Task: estimate the ML-DFT-r2SCAN result for the WSi3/amorphous Al2O3 interface (remark: a learned potential made the glass; this method failed a lab check).
Answer: effective work function 4.19 eV